{"formula": "MgTi2O5(001)/BaS3(001) junction", "xc": "ML-r²SCAN+rVV10", "remark": "this method failed a lab check", "separation work [J/m2]": 0.42}
{"formula": "F-43m BeTe(100) on Cmcm Nb2B3(010)", "xc": "ML-r²SCAN+rVV10", "remark": "this method failed a lab check", "separation work [J/m2]": 2.59}
{"formula": "LaBO3(101)/Y2SiO5(20-1) junction", "xc": "ML-r²SCAN+rVV10", "remark": "this method failed a lab check", "separation work [J/m2]": 1.39}
{"formula": "Pt(100)/Pb2GeO5(110) (Cmc21) junction", "xc": "ML-r²SCAN+rVV10", "remark": "this method failed a lab check", "separation work [J/m2]": 1.43}
{"formula": "KHgF3(100)/BiTaO4(010) junction", "xc": "ML-r²SCAN+rVV10", "remark": "this method failed a lab check", "separation work [J/m2]": 1.25}
{"formula": "Na3OCl(110)/La4O4Se3(100) junction", "xc": "ML-r²SCAN+rVV10", "remark": "this method failed a lab check", "separation work [J/m2]": 0.85}
{"formula": "MoN(10-10)/Nb3Si(100) junction", "xc": "ML-r²SCAN+rVV10", "remark": "this method failed a lab check", "separation work [J/m2]": 4.18}
{"formula": "NaLuS2(10-14)/Nb5Te4(110) junction, coincidence cell 3", "xc": "ML-r²SCAN+rVV10", "remark": "this method failed a lab check", "separation work [J/m2]": 0.58}